{"compound": "Y₂P₄O₉", "space_group": "#2", "method": "ML-r2SCAN", "Debye temperature θ_D [K]": 391}
{"compound": "Fe₂Rh₂O₇", "space_group": "#227", "method": "ML-r2SCAN", "Debye temperature θ_D [K]": 549}
{"compound": "CoV₃O₈", "space_group": "#8", "method": "ML-r2SCAN", "Debye temperature θ_D [K]": 559}
{"compound": "Cu₂Sb₂S₅", "space_group": "#12", "method": "ML-r2SCAN+rVV10", "Debye temperature θ_D [K]": 210}
{"compound": "Nb₉Ni₄Pt", "space_group": "#140", "method": "ML-r2SCAN", "Debye temperature θ_D [K]": 400}
{"compound": "SiSn₄", "space_group": "#14", "method": "ML-r2SCAN", "Debye temperature θ_D [K]": 212}
{"compound": "Ba₂CuZnIn₂F₁₄", "space_group": "#15", "method": "ML-r2SCAN+U", "Debye temperature θ_D [K]": 314}
{"compound": "Fe₅Mo(PO₄)₆", "space_group": "#1", "method": "ML-r2SCAN+U", "Debye temperature θ_D [K]": 523}